Machine-learning estimates, not calculations

At the ML-estimated r²SCAN+rVV10 level, FeB-type ZrGe(010) covered by hexagonal Sr(10-10) shows a work of separation of 1.71 J/m².

According to ML-estimated r²SCAN+rVV10, CaCu5-type YCo5(0001) covered by rock-salt ThGe(100) has a work of separation of 3.31 J/m².